Surrogate-model predictions for real and hypothetical materials.

Q: What does ML-r2SCAN+rVV10 give for cubic Ba3SnO(110)/hexagonal Mo2GaC(0001) (remark: this method failed a lab check)?
A: The work of separation W_sep is 1.41 J/m².

Q: What does ML-DFT-HSE06 give for Rb2MgZn3F12 [No. 166]?
A: The estimated band gap Eg is 0.00 eV.

Q: What does ML-DFT-r2SCAN give for Mg3V3Mo2(110) [No. 139]?
A: The electron work function is 4.14 eV.

Task: estimate the ML-r2SCAN with HSE06 band edges result for V on Cr's site in CrVO4 [P-1] (remark: further charges may be stable).
Answer: acceptor ionization energy (0/1−) 2.80 eV

Task: estimate the ML-DFT-r2SCAN result for CsLi5Nb2O8 [No. 2] (evaluated at temperature T = 300 K).
Answer: κL (isotopically pure) 1.91 W/mK

Q: What does ML-DFT-r2SCAN give for KAg2Ga3 [No. 63]?
A: The elastic shear modulus is 24.3 GPa.

Task: estimate the ML-r2SCAN+rVV10 with HSE06 band edges result for the Ta(110)/La2SiO5(−101) interface.
Answer: Schottky barrier Φn 2.02 eV

Task: estimate the ML-DFT-HSE06 result for interstitial O in AgTiNbO5 [P21/m] (remark: further charges may be stable).
Answer: acceptor ionization energy (0/1−) 1.33 eV

Q: What does ML-DFT-r2SCAN give for Hf10Ti3Cu5Si3Bi6As3 [No. 129]?
A: The K0 is 86 GPa.

Task: estimate the ML-DFT-r2SCAN result for ZrMo2N4(100) [No. 60].
Answer: VBM depth below vacuum 2.66 eV

Q: What does ML-DFT-r2SCAN give for Ag2HgGeSeS3(110) [No. 8]?
A: The meta-GGA (r2SCAN) adsorption energy for *Cl is 0.01 eV.

Q: What does ML-DFT-r2SCAN give for Mg/Sc site exchange in Sc6MgBi2 [No. 189] (charge: 0)?
A: The antisite pair formation energy (nearby sites) is 0.65 eV.